These calculated values have been blurred a little, so none is exact

| crystal | symmetry | case | theory | remark | result |
|---|---|---|---|---|---|
| GeO2 | P42/mnm | interstitial Si diffusion, rutile, charge +4 | approximate r2SCAN | - | migration barrier (along [0 0 1]) 0.63 eV |
| Si2N2O | Cmc21 | copper migration by the interstitial mechanism, orthorhombic, charge 0, unpaired electrons: 1 | approximate HSE06 | - | migration barrier (along [0 0 1]) 0.63 eV |
| zinc-blende ZnTe | - | W_int^0, unpaired electrons: 4 | approximate r2SCAN | The search reached its limit of time before it had tried every likely hop, so a lower path is likelier than usual | migration barrier (in all three dimensions) 0.81 eV |
| bcc Ta | - | Mn on the Ta site paired with a Ta vacancy | approximate r2SCAN | - | diffusion barrier (in all three dimensions) 1.09 eV |